Approximate values from a learned model for materials that may not exist:

Crystal & Space group & System & Method & Remark & Result \\
\hline
AgC$_6$F$_5$ & #63 & H interstitial & ML-r2SCAN+rVV10 with HSE06 band edges & further charges may be stable & transition level above valence band (+1/0) 0.12 eV \\
KHoS$_2$ (0001) with a sodium lutetium sulfide (0001) overlayer & - & - & ML-r2SCAN+rVV10 & this method failed a lab check & work of separation 1.34 J/m² \\